Neural-network predictions for known or invented materials

* triclinic Ca2La14Te40OsW7 [P-1, No. 2]: ML-r2SCAN+rVV10 formation energy -1.07 eV/atom
* orthorhombic Ti3CuSi [Cmcm, No. 63], neutral silicon vacancy, silicon chemical potential at its upper limit: ML-r²SCAN formation energy 3.58 eV
* monoclinic Zr4Al3Ge [Cm, No. 8], (11-1) surface plane: ML-RPBE adsorption energy of H by RPBE -0.73 eV
* monoclinic Ni(NO3)2·2H2O [P2_1/c, No. 14]: ML-r2SCAN+U+rVV10 and HSE06 electronic permittivity 2.62
* Y7CrRu2Se3 [P-1]: ML-r²SCAN resistivity at 300 K 159 μΩ cm
* Ag4B4TeSe7 [P1]: ML-r²SCAN shear modulus 22.3 GPa
* orthorhombic CrPbO5 [Pnma, No. 62]: ML-r2SCAN+U+rVV10 formation energy -1.27 eV/atom
* tetragonal Hf2Mg12ZrZn15 [P4mm, No. 99], (111) surface plane: ML-r²SCAN work function 3.90 eV